Surrogate-model predictions.

ML-r2SCAN predicts that the (100) surface of Ge₃Zn₃N (space group Fd3̄m, cubic) has an E_surf of 0.61 J m-2.